ML estimates (not simulated directly):

S2As2O7 [#12] by ML-PBEsol+U -> electronic permittivity 3.6
Cs3Tl2InSb2As [#7] by ML-DFT-HSE06 -> electronic permittivity 9
NaCuGa2Te4 [#2] by ML-DFT-r2SCAN -> electronic permittivity by r2SCAN 8
LaCsO2 [#166] by ML-DFT-r2SCAN -> electronic permittivity by r2SCAN 3.9
ScBe4C2N [Cc] by ML-DFT-r2SCAN -> electronic permittivity by r2SCAN 8
Cu(H2SO4)2(HSO4)2 [P21/c] by ML-r2SCAN+U+rVV10 and HSE06 -> electronic permittivity 2.4
TlGaAs4 [#113] by ML-DFT-r2SCAN -> electronic permittivity 14
Cs2Ge3O6(O2) [C2/m] by ML-DFT-HSE06 -> electronic permittivity 3.0
KNaGe2Bi2S8 [#14] by ML-r2SCAN and r2SCAN+rVV10 -> electronic permittivity 6.2
Cs6AlSb3 [#194] by ML-DFT-r2SCAN -> electronic permittivity by r2SCAN 6.2
Ba2TiCo2RuO10 [#8] by ML-r2SCANh -> electronic permittivity 6.1
Mg4TiCuAs2O12 [#63] by ML-r2SCAN+U -> electronic permittivity 3.8
LiV3SbBr3Cl4 [P3m1] by ML-DFT-r2SCAN -> electronic permittivity by r2SCAN 4.4
Zn2BAs2Br [#15] by ML-DFT-HSE06 -> electronic permittivity 6.9
Rb3BV2O8 [#164] by ML-DFT-HSE06 -> electronic permittivity 2.9
YB3O6 [I-42d] by ML-DFT-r2SCAN -> electronic permittivity by r2SCAN 3.1
SmAl2AgP2O10 [P21/m] by ML-HSEsol -> electronic permittivity 3.0
Ba2CePaS6 [#10] by ML-r2SCAN and r2SCAN+rVV10 -> electronic permittivity 5.5
terbium borate (TbBO3) [#62] by ML-DFT-r2SCAN -> electronic permittivity by r2SCAN 3.4
molybdenum(III) bromide (MoBr3) [#193] by ML-DFT-HSE06 -> electronic permittivity 4.1
CaLaCuSeS2 [#63] by ML-DFT-r2SCAN -> electronic permittivity by r2SCAN 6.2
MnFeNiO4 [#74] by ML-DFT-HSE06 -> electronic permittivity 5.5
Ra(IO3)2 [#5] by ML-r2SCANh -> electronic permittivity 3.2
CdH24C15I3Br2N5 [#2] by ML-DFT-r2SCAN -> electronic permittivity 3.1
SrLaGd2Ni2TaO10 [P-1] by ML-HSE06, on the structure from r2SCAN+U -> electronic permittivity 4.4
cesium tetrabromopalladate (Cs2PdBr4) [#123] by ML-DFT-r2SCAN -> electronic permittivity by r2SCAN 2.9
Tl2O2 [C2/m] by ML-DFT-HSE06 -> electronic permittivity 6.7
Ca12V7WO32 [#1] by ML-r2SCANh -> electronic permittivity 3.6
Na3Sr2NpO6 [#12] by ML-DFT-HSE06 -> electronic permittivity 3.2
ZnGeSeO6 [#102] by ML-DFT-r2SCAN -> electronic permittivity by r2SCAN 4.7
Zn2HfGeO6 [C2/m] by ML-DFT-HSE06 -> electronic permittivity 3.9
Ba3SnO5 [Amm2] by ML-DFT-HSE06 -> electronic permittivity 3.7